{"formula": "C7H12AlGaCl6Br2", "sg": "P2_1, No. 4", "xc": "ML-r2SCAN+rVV10 shifted to the HSE06 gap", "efficiency of an ideal solar cell 0.5 μm thick by direct absorption [%]": 0}